Approximate values from a learned model (not simulated directly):

## tetragonal CaCu8P4 (I4/m, tetragonal)
ML-DFT-r2SCAN results
widest phonon gap: 42 cm-1

## monoclinic HfPF (P21/c, monoclinic)
ML-DFT-r2SCAN results
widest phonon gap: 12 cm-1

## hexagonal Tb4Ga2O9 (P61, hexagonal)
ML-DFT-r2SCAN results
widest phonon gap: 60 cm-1

## SrMnSi3 (I4mm)
ML-DFT-r2SCAN results
widest phonon gap: 11 cm-1

## monoclinic C4H8MoNO3S2 (P21, monoclinic)
ML-r²SCAN+rVV10 results
widest phonon gap: 1376 cm-1

## cubic Ni2AlSi (Fm-3m, cubic)
ML-DFT-r2SCAN results
widest phonon gap: 22 cm-1

## orthorhombic PdSbO4 (Pnma, orthorhombic)
ML-r²SCAN+U results
widest phonon gap: 34 cm-1

## orthorhombic BaBiO2Br (Cmcm, orthorhombic)
ML-DFT-r2SCAN results
widest phonon gap: 31 cm-1